Estimated by a model fitted to DFT

NbC(100)/Sr₄As₂O(101)
functional: ML-estimated r2SCAN+rVV10
remark: this method failed a lab check: work of separation
work of separation: 0.84 J/m²

Ir(110)/Pt₃Ge₂(100)
functional: ML-estimated r2SCAN+rVV10
work of separation: 4.25 J/m²

HfGe₂(001)/Li(100)
functional: ML-estimated r2SCAN+rVV10
work of separation: 1.88 J/m²

P63/mmc Ti2GaC(0001) on I4/mcm Zr2Si(101)
functional: ML-estimated r2SCAN+rVV10
work of separation: 3.53 J/m²

Ru₂B₃(101̄2)/Ir(110)
functional: ML-estimated r2SCAN+rVV10
work of separation: 4.63 J/m²

P-421c Pd4S(110) on R-3m Sb2Te3(0001)
functional: ML-estimated r2SCAN+rVV10
remark: this method failed a lab check: work of separation
work of separation: 1.57 J/m²

TiB₂(101̄1)/PtGe₂(110)
functional: ML-estimated r2SCAN+rVV10
work of separation: 2.58 J/m²

C2/m TaTe2(20-1) on P3121 IrGe4(0001)
functional: ML-estimated r2SCAN+rVV10
work of separation: 1.01 J/m²